ML estimates for materials that may not exist (not simulated directly).

At the ML-HSE level, Tc3Pd4Se3 (Cmcm) shows a predicted bandgap energy of 0.0 eV. According to ML-HSE, RuTi5O12 (Cmmm, no. 65) has a predicted bandgap energy of 1.9 eV. At the ML-DD-r²SCANH with spin-orbit coupling level, HgZrSe3 (I2_13, no. 199) shows a predicted bandgap energy of 1.3 eV. According to ML-HSE, KNaAsO4·8H2O (I41md) has a predicted bandgap energy of 5.5 eV. At the ML-HSE level, MnCd5HgS7 (I-42d, no. 122) shows a predicted bandgap energy of 1.9 eV. According to ML-HSE, La6H8CdClTe3P (C2/c, no. 15) has a predicted bandgap energy of 1.6 eV. According to ML-HSE, Nd2Zr2Se7 (Fd-3m, no. 227) (remark: 4f levels left out) has a predicted bandgap energy of 1.0 eV. According to ML-DD-RSH-CAM with spin-orbit coupling, PbSn2S5 (Pnma, no. 62) has a predicted bandgap energy of 1.5 eV. According to ML-HSE, LiNi3TeAu3Se4 (P321, no. 150) has a predicted bandgap energy of 0.8 eV. According to ML-HSE, La2V2O7 (P4/mmm, no. 123) has a predicted bandgap energy of 1.8 eV. At the ML-HSE level, Li8In4B4Se4S9O3 (R3, no. 146) shows a predicted bandgap energy of 3.2 eV. At the ML-HSEsol level, Sr3CaSb2I2 (Pnnm, no. 58) shows a predicted bandgap energy of 1.7 eV. At the ML-DD-RSH-CAM with spin-orbit coupling level, Sr2Zn2Sb3 (C2/m) shows a predicted bandgap energy of 0.4 eV. According to ML-HSE, RaSn2S3 (P-3m1, no. 164) has a predicted bandgap energy of 1.1 eV. According to ML-DD-r²SCANH with spin-orbit coupling, Zn2Ga2O5 (I4/mmm, no. 139) has a predicted bandgap energy of 3.7 eV. According to ML-HSE, AgUO2(BO3) (Pbcm) has a predicted bandgap energy of 3.3 eV.